crystal, space group, method, result
hexagonal BaCo2Al9, #191, ML-r2SCAN, bulk modulus (K) 89 GPa
tetragonal Ba2PdIn3Sn4, #115, ML-r2SCAN, reflectance at the dip 53.9 %